Calculated results with some random noise added

When a nearest-neighbor pair of Sn substituting for Hf and a C_O substitution in monoclinic HfO2 in P21/c is calculated with approximate HSE06, the binding energy (positive if they attract) (C_O(+4) + Sn_Hf(0) → C_O–Sn_Hf(+4)) is 0.81 eV.